At the ML-r2SCAN+D4 level, Si22F14 (space group P21/c) shows a bulk modulus K of 40.6 GPa.

At the ML-HSE06 level, lanthanum replacing zinc in wurtz-kesterite ZnAg2SiS4 (remark: further charges may be stable) shows a (0/-) thermodynamic transition level above the valence band edge of 2.78 eV.

At the ML-r²SCAN level, SnGeSiO6 (space group P312) shows a direction-averaged coefficient of linear thermal expansion (CLTE) at room temperature of 4.8 ppm/K.

According to ML-r2SCAN+rVV10, a (100) slab of InKFr2Br6 (space group Fm-3m) has a surface energy σ of 0.24 J m-2.